These calculated values have been blurred a little, so none is exact

compound, system, functional, remark, thermodynamic -2/-4 level above the valence band [eV]
monoclinic HfO2, 1NN complex of an empty Hf lattice site with one Ti atom in place of a host Hf atom, approximate HSE06, the host may rearrange around Ti_Hf–v_Hf(-2); Ti_Hf–v_Hf(-4) may not be converged; Ti_Hf–v_Hf can rearrange into a lower defect, 2.3